Estimates for ideal, clean interfaces

Within ML-r2SCAN+rVV10, SnO(001) covered by HfGe<sub>2</sub>(001) (remark: this method failed a lab check: work of separation) is found to have a W<sub>sep</sub> of 0.81 J/m².
Within ML-r2SCAN+rVV10, Sr<sub>4</sub>P<sub>2</sub>O(001) covered by Sn(101) (remark: this method failed a lab check: work of separation) is found to have a W<sub>sep</sub> of 1.02 J/m².
Ba(110) bonded to NbO(110) was studied in ML-r2SCAN+rVV10 (remark: this method has passed no lab check, and failed one on pairs that react), where its W<sub>sep</sub> equals 1.82 J/m².
Within ML-r2SCAN+rVV10, bcc W(111) covered by LuRh<sub>2</sub>(111) is found to have a W<sub>sep</sub> of 4.94 J/m².